Surrogate-model predictions

According to estimated DFT-HSE06, Co on C's site next to interstitial H in C (Fd-3m) (remark: shallow levels aren't counted) has a (+/0) charge transition level above the VBM of 1.33 eV.
At the ML-estimated DFT-HSE06 level, Sn<sub>Si</sub>-Si<sub>Hf</sub> in zircon-type HfSiO<sub>4</sub> (remark: shallow levels aren't counted) shows a (2+/+) charge transition level above the VBM of 0.37 eV.
According to ML-predicted DFT-HSE06, Sb<sub>C</sub>-P<sub>C</sub> in 4H-SiC (remark: shallow levels aren't counted) has a (2+/0) charge transition level above the VBM of 3.01 eV.
According to ML-predicted DFT-HSE06, Re<sub>Zn</sub>-F<sub>Se</sub> in ZnSe (remark: shallow levels aren't counted) has a (+/0) charge transition level above the VBM of 1.69 eV.
At the ML-estimated DFT-HSE06 level, C<sub>Si</sub>-C<sub>Si</sub> in beta-Si<sub>3</sub>N<sub>4</sub> (remark: shallow levels aren't counted) shows a (−/2−) charge transition level above the VBM of 3.8 eV.
According to ML-DFT-HSE06, interstitial Be next to interstitial N in cubic Y2O3 (Ia-3) (remark: shallow levels aren't counted) has a (5+/4+) charge transition level above the VBM of 0.21 eV.
According to estimated DFT-HSE06, Y on Ca's site next to interstitial vanadium (V, which isn't a vacancy) in CaF2 (Fm-3m) (remark: shallow levels aren't counted) has a (2+/+) charge transition level above the VBM of 6.79 eV.
According to ML-DFT-HSE06, Cu<sub>i</sub>-V<sub>O</sub> in α-Al<sub>2</sub>O<sub>3</sub> (R-3c) (remark: shallow levels aren't counted) has a (4+/3+) charge transition level above the VBM of 1.54 eV.
At the estimated DFT-HSE06 level, K<sub>i</sub>-Cr<sub>i</sub> in β-Ga<sub>2</sub>O<sub>3</sub> (remark: shallow levels aren't counted) shows a (3+/2+) charge transition level above the VBM of 2.44 eV.
According to ML-predicted DFT-HSE06, V<sub>Si</sub>-Be<sub>Si</sub> in Si (remark: shallow levels aren't counted) has a (+/0) charge transition level above the VBM of 0.07 eV.
According to ML-predicted DFT-HSE06, Li<sub>i</sub>-P<sub>Hf</sub> in monoclinic HfO<sub>2</sub> (remark: shallow levels aren't counted) has a (0/2−) charge transition level above the VBM of 4.6 eV.
According to ML-predicted DFT-HSE06, Sb<sub>B</sub>-Fe<sub>B</sub> in h-BN (remark: shallow levels aren't counted) has a (2+/+) charge transition level above the VBM of 1.38 eV.
At the estimated DFT-HSE06 level, Ga<sub>Sn</sub>-C<sub>O</sub> in cassiterite (SnO<sub>2</sub>) (remark: shallow levels aren't counted) shows a (3+/+) charge transition level above the VBM of 2.05 eV.
At the surrogate DFT-HSE06 level, a vacancy of Se next to interstitial Co in 2H-WSe2 (P63/mmc) (remark: shallow levels aren't counted) shows a (0/−) charge transition level above the VBM of 1.17 eV.
According to estimated DFT-HSE06, V<sub>Si</sub>-Be<sub>Si</sub> in alpha-quartz SiO<sub>2</sub> (remark: shallow levels aren't counted) has a (+/0) charge transition level above the VBM of 0.57 eV.
According to ML-estimated DFT-HSE06, Li on Ce's site next to Mn on Ce's site in ceria (CeO2) (Fm-3m) (remark: shallow levels aren't counted) has a (−/2−) charge transition level above the VBM of 1.51 eV.